In$_2$ZnGeN$_4$ in #121, Ag atom occupying a Zn lattice site ($\mathrm{Ag_{Zn}}$); an ML model of the study of a defect (r²SCAN, against HSE06's band edges, with one trapped carrier's self-interaction removed) (remark: further charges may be stable); E$_f$(defect) at E$_F$ = (E$_V$ + E$_C$)/2 for the most favorable chemical potentials 3.1 eV
In2O3 in Ia-3, Ir on In's site; an ML model of the study of a defect (r²SCAN, against HSE06's band edges, with one trapped carrier's self-interaction removed) (remark: further charges may be stable); E$_f$(defect) at E$_F$ = (E$_V$ + E$_C$)/2 for the most favorable chemical potentials 0.0 eV
Bi$_7$N$_3$O$_{18}$ in #1, F atom occupying an O lattice site ($\mathrm{F_{O}}$), at the chemical potential limit most favorable to the defect; ML-r²SCAN with HSE06 band edges (remark: further charges may be stable); midgap formation energy 0.4 eV
ZrCaO$_3$ in #62, Te atom occupying an O lattice site ($\mathrm{Te_{O}}$), at the chemical potential limit most favorable to the defect; ML-r²SCAN with HSE06 band edges (remark: further charges may be stable); midgap formation energy 3.5 eV
ZrO$_2$ in #29, F at an interstitial site ($\mathrm{F_{i}}$); an ML model of the study of a defect (r²SCAN, against HSE06's band edges) (remark: further charges may be stable); E$_f$(defect) at E$_F$ = (E$_V$ + E$_C$)/2 for the most favorable chemical potentials 1.2 eV
V$_2$Zn$_2$O$_7$ in #15, Br atom occupying an O lattice site ($\mathrm{Br_{O}}$), at the chemical potential limit most favorable to the defect; ML-r²SCAN with HSE06 band edges (remark: further charges may be stable); midgap formation energy 0.7 eV
TiO$_2$ in #141, Pd at an interstitial site ($\mathrm{Pd_{i}}$); an ML model of the study of a defect (r²SCAN, against HSE06's band edges) (remark: further charges may be stable); E$_f$(defect) at E$_F$ = (E$_V$ + E$_C$)/2 for the most favorable chemical potentials 0.5 eV
AgCoFeMnO$_4$ in #187, Si atom occupying a Co lattice site ($\mathrm{Si_{Co}}$), at the chemical potential limit most favorable to the defect; ML-r²SCAN with HSE06 band edges (remark: further charges may be stable); midgap formation energy 2.6 eV
LaIn$_7$As$_8$ in #216, C atom occupying an As lattice site ($\mathrm{C_{As}}$), at the chemical potential limit most favorable to the defect; ML-r²SCAN+rVV10 with HSE06 band edges (remark: further charges may be stable); midgap formation energy 2.7 eV
Cu2MgGeTe4 in I-42m, Te vacancy, in the growth that favours it most; ML-r²SCAN+rVV10 with HSE06 band edges (remark: further charges may be stable); midgap formation energy 2.0 eV
BaCaS2 in R-3m, interstitial S, in the growth that favours it most; ML-r²SCAN+rVV10 with HSE06 band edges (remark: further charges may be stable); midgap formation energy 1.4 eV
sinoite (Si$_2$ON$_2$), Zn at an interstitial site ($\mathrm{Zn_{i}}$); an ML model of the study of a defect (r²SCAN, against HSE06's band edges) (remark: further charges may be stable); E$_f$(defect) at E$_F$ = (E$_V$ + E$_C$)/2 for the most favorable chemical potentials 3.3 eV